None of the values below was calculated or measured; each is a machine-learned estimate of what the named method would yield. Some random noise has been added.

Using surrogate HSE06, we find that the total vacancy-dopant binding energy for the S2In2V complex in diamond-cubic Ge (remark: all defects neutral) is 5.9 eV.
At the surrogate HSE06 level, the binding energy of the added interstitial for the vacancy-dopant cluster TeV in α-germanium with an extra gold atom between lattice sites attached (remark: all defects neutral) is 3.67 eV.
In this work, the total association energy (energy released when the vacancy and all dopants come together, all species neutral) for a dopant-vacancy complex of composition Al2Te2V in diamond cubic Si (Fd-3m) at the surrogate HSE06 level is 7.4 eV.
As for a defect pair of Nb at an interstitial site and Hf at an interstitial site in zinc blende Si₀.₅Ge₀.₅ (long-range-ordered alloy), the pairing energy (neutral pair from neutral constituents, energy released on pairing) with surrogate HSE06 comes out at about 1.35 eV.
For silicon (Si) containing interstitial chromium attached to the vacancy-dopant cluster Te3V, we find the surrogate HSE06 interstitial binding energy (relative to the existing neutral cluster and a distant neutral interstitial, positive if bound) to be 1.4 eV.
With exchange and correlation described by surrogate HSE06, the pairing energy (positive = bound) for neutral pair from neutral constituents for the Pd–P complex (Pd$_{\mathrm{i}}$–P$_{\mathrm{Si}}$) in diamond cubic silicon (Fd$\bar{3}$m) is 0.3 eV.
We consider Hf on Ge's site next to interstitial Ni in diamond-cubic Ge (Fd-3m), for which the surrogate HSE06 complex binding energy for neutral defects (positive means attraction) is 0.82 eV.
The surrogate HSE06 value of the pairing energy for neutral defects (positive if bound) for the Hf-Ta pair (Hf(i)–Ta(Si)) in zinc-blende Si0.5Ge0.5 (long-range-ordered alloy) is about 1.55 eV.
In surrogate HSE06, the stepwise interstitial binding energy associated with a single fluorine interstitial bound to a vacancy whose nearest neighbours include three S in diamond cubic Si (Fd-3m) (remark: all defects neutral) is about 3.14 eV.
Q: What is the surrogate HSE06 pair binding energy (positive if bound) for neutral pair from neutral constituents for the N$_\text{Si}$–Ta$_\text{Ge}$ complex in zinc-blende Si$_{0.5}$Ge$_{0.5}$ (an ordered alloy)? A: 2.80 eV.
Surrogate HSE06 predicts the association energy (positive = bound) for neutral pair from neutral constituents for Br on a lattice site adjacent to P on a lattice site in diamond-cubic germanium to be 1.6 eV.
Surrogate HSE06 interstitial binding energy (relative to the existing neutral cluster and a distant neutral interstitial, positive if bound) for an extra oxygen atom between lattice sites held at a single Te4V defect in Si: about 0.8 eV.
System: the Co_i–Zr_Ge pair in diamond-cubic Ge (#227); functional: surrogate HSE06; binding energy (positive if they attract) (between neutral defects): 1.4 eV.
Estimated complex binding energy (> 0 is attractive) for neutral defects for the complex formed by the Li interstitial and a substitutional Si impurity (Li$_{i}$–Si$_{Ge}$) in diamond-cubic Ge (surrogate HSE06): -0.1 eV.
What does surrogate HSE06 give for the complex binding energy (neutral pair from neutral constituents, positive means attraction) of the As–Li complex (As_Si–Li_Si) in zinc blende SiGe (an ordered alloy)? about 1.4 eV.
